These calculated values have been blurred a little, so none is exact.

Result for the (Ge(Zr) + Mg(Zr)) complex in baddeleyite (zirconia), approximate HSE06 level, binding energy E_b for E_F at midgap (> 0 is attractive): about 0.41 eV.
Result for In migration by the vacancy mechanism in Si (Fd-3m, diamond-cubic, on Si's site, paired with a vacancy of Si, charge 0, unpaired electrons: 1), approximate r2SCAN level, migration barrier in all three dimensions: about 2.5 eV.
If approximate r2SCAN is used for the (Ca(Ga) + Sn(Ga)) complex in gallium nitride (GaN), the resulting binding energy E_b for Ca(Ga)⁻¹ + Sn(Ga)⁺¹ → (Ca(Ga)-Sn(Ga))⁰ (> 0 is attractive) is 0.47 eV.
The VBO (Mg₂Si relative to ZnSiAs₂) for cubic Mg₂Si(110)/tetragonal ZnSiAs₂(110), according to approximate r2SCAN+rVV10 with HSE06 band edges, is 1.0 eV.
Based on approximate r2SCAN+rVV10 with HSE06 band edges, the VBO (MoSe₂ relative to Mo₀.₅W₀.₅Se₂) for the MoₓW₁₋ₓSe₂ (x = 0.5)/MoSe₂ vdW heterojunction (remark: this method failed a lab check: barrier for holes) is estimated at -0.56 eV.
[approximate r2SCAN+rVV10] The ideal work of separation (W_sep) for a cubic CdS(110)/cubic CdTe(110) junction is about 0.65 J/m2.
The short answer is that the approximate HSE06+SOC VBO (GaP relative to GaAs₀.₂₅P₀.₇₅) for a GaP/GaAs₁₋ₓPₓ (x = 0.75) heterostructure grown on GaP(001) is about -0.2 eV.
This section concerns diffusion of the La(Sn)-Va(Sn) complex in rutile tin dioxide (P4₂/mnm, #136, q=-5) (remark: The guest and the vacancy have formal charges of one sign, so they may repel, and be kept together only by the definition), whose maximum E_saddle among steps that move the dopant in approximate HSE06 is about 1.3 eV.
The metastable transition level ε(+1/0) measured from the VBM that approximate HSE06 assigns to the (Va(O) + Hᵢ) complex in sinoite (disilicon dinitride oxide) (remark: the atom fills the vacancy) is 3.8 eV.
The short answer is that the approximate HSE06 transition level ε(+2/+1) measured from the VBM for the (C(Al) + Ga(Al)) complex in α-alumina is 1.20 eV.
With approximate r2SCAN, the migration energy in the (1 1 1) plane for S interstitial migration in magnesium oxide (MgO) (q=+2) is about 0.8 eV.
Density functional theory with approximate HSE06 puts the binding energy E_b for neutral defects (> 0 is attractive) for the (Al(Hf) + Al(Hf)) complex in HZO (HfZrO₄) (Pc, #7, ordered alloy) (remark: the host may rearrange around Al_Hf–Al_Hf(0)) at 1.2 eV.
For the segregation energy E_seg from the Si₀.₅Ge₀.₅ interior of a substitutional B impurity (Ge or Si site) at the Si₀.₅Ge₀.₅-on-Si(001) interface (1.69×10¹⁴ cm⁻²) (remark: the alloy is an ordered stand-in), approximate HSE06 yields 0.01 eV.
For a system consisting of the (Be(C) + Va(C)) complex in cubic diamond (carbon), the approximate HSE06 binding energy E_b for E_F at midgap (> 0 is attractive) is about 3.47 eV.
